Estimates from a network trained on simulations for real and hypothetical materials

Calculations on the (10-17) surface of Zr3Rh4 (space group R-3) with an ML model of the study of adsorption in HSE06+D4 (starting from r²SCAN's structures) yield a H adsorption energy (HSE06+D4) of -0.95 eV.
With ML-r²SCAN, we obtain for the (110) surface of Mg2MoO5 (space group I4/mmm) (from the bulk band edges) an ionization energy of 6.79 eV.
With ML-r²SCAN+rVV10, we obtain for the cubic FeCo(110)/tetragonal AlInP2(100) [zincblende (110)] interface (remark: this method failed a lab check) a work of separation (WoS) of 2.68 J/m^2.
With ML-r²SCAN+rVV10, we obtain for a (010)-oriented C15H10Br2N2O2 surface (space group No. 2) an ionization energy of 5.48 eV.
With ML-r²SCAN, we obtain for RhSe (space group No. 129) an estimated band gap E_g of 0.00 eV.
With ML-r²SCAN, we obtain for CsCu4Se8 (space group No. 166) an estimated band gap E_g of 0.00 eV.
Calculations on a (010)-oriented BaInTa surface (space group No. 12) with ML-r²SCAN yield a specific surface energy of 0.64 J/m^2.
With ML-r²SCAN, we obtain for a (01-12)-oriented NaNO3 surface (space group No. 167) (from the bulk band edges) an ionization energy of 6.91 eV.
Calculations on Li5Fe3Ti2O10 (space group No. 1) with ML-HSE yield a high-frequency relative permittivity of 4.63.
With ML-r²SCAN+U+rVV10, we obtain for a (010)-oriented (VO)2F4·3H2O surface (space group No. 15) an ionization energy of 6.22 eV.
Calculations on a K vacancy defect in KMoS2 (space group No. 10) (in the growth environment that most promotes this defect) with ML-r²SCAN+rVV10 with HSE06 band edges (remark: further charges may be stable) yield a formation energy with the Fermi level at midgap of -0.19 eV.
Calculations on amorphous Si0.67La0.25Zn0.08O1.8 with ML-r²SCAN+rVV10 (remark: a learned potential made the glass) yield a dens. of 3.68 g/cm3.
With ML-r²SCAN with HSE06 band edges, we obtain for antisite Pa on the Pd sublattice in Pa2Pd3Se8 (space group No. 55) (in the growth environment that most promotes this defect) (remark: further charges may be stable) a formation energy with the Fermi level at midgap of 1.34 eV.
Calculations on Ca3MgO4 (space group No. 166) with ML-HSE06, on the structure from r²SCAN+U yield a high-frequency relative permittivity of 3.32.
With ML-r²SCAN, we obtain for a (100)-oriented NaLi2Hg3C3 surface (space group No. 62) a specific surface energy of 0.31 J/m^2.
Calculations on a (20-1)-oriented PbCu2(AsO4)2(OH)2 surface (space group No. 12) (from the bulk band edges) with ML-HSE yield an ionization energy of 8.64 eV.
Calculations on the (111) surface of Tc3Al (space group Pm-3m) with an ML model of the study of adsorption in HSE06+D4 (starting from r²SCAN+rVV10's structures) yield an E_ads of CO (HSE06+D4) of -2.36 eV.
With ML-HSE, we obtain for RbCr3O8 (space group No. 12) a high-frequency relative permittivity of 3.49.
Calculations on a dilute Zr solute in W (space group Pm-3n) with ML-r²SCAN yield a heat of solution with respect to the pure elemental solute of 0.54 eV.
Calculations on a (100)-oriented Cs2ReOCl5 surface (space group No. 107) (from the bulk band edges) with ML-HSE yield an ionization energy of 6.09 eV.
With ML-r²SCAN+rVV10, we obtain for a (40-1)-oriented Pb5O2Br6 surface (space group No. 12) a specific surface energy of 0.26 J/m^2.
Calculations on GaTaO4 (space group C2/c) with ML-r²SCAN yield a mean linear CTE at 300 K of 5.9 ×10⁻⁶ K⁻¹.
With ML-r²SCAN+rVV10 with HSE06 band edges, we obtain for a film of zinc-blende ZnTe(110) on tetragonal BaSrTi2O6(100) [perovskite (110)] a valence band step from the substrate to the film of 2.82 eV.
Calculations on P63/mmc LiO(10-12) on R-3m Cs2O(10-14), fit 2 with ML-r²SCAN+rVV10 (remark: this method failed a lab check) yield a work of separation (WoS) of 0.91 J/m^2.
With an ML model of a dielectric-dependent hybrid with spin–orbit coupling, we obtain for the Bi0.5Y0.5ScO3/KTaO3 interface on SrTiO3(001) (remark: this method failed a lab check) a conduction band step from the first layer to the second layer of -1.50 eV.
With ML-r²SCAN with HSE06 band edges, we obtain for Te substituting for Bi in Mg3BiN (space group No. 221) (remark: further charges may be stable) a (-1/0) acceptor level above the valence band of 1.53 eV.
Calculations on amorphous Hf0.45Fe0.28Zr0.27 with ML-r²SCAN (remark: a learned potential made the glass; the modulus is about 15% above a fully relaxed glass's) yield a tensile modulus of 80 GPa.
Calculations on bilayer TaGa2Te2 with ML-r²SCAN+rVV10 (remark: this method failed a lab check) yield a reversible work of separation per unit interface area of 0.324 J/m^2.
Calculations on Lu3Nb4RhO14 (space group P-42m) with ML-HSE yield an estimated band gap E_g of 1.54 eV.
With ML-r²SCAN, we obtain for RbAuH4 (space group No. 15) a CBM effective mass of 0.79 m_0.
Calculations on a (132)-oriented La2NiAu3 surface (space group No. 25) with ML-r²SCAN yield a specific surface energy of 0.90 J/m^2.
Calculations on ZrSn(BO3)2 (space group R-3) with ML-r²SCAN+rVV10 yield an incompressibility of 124 GPa.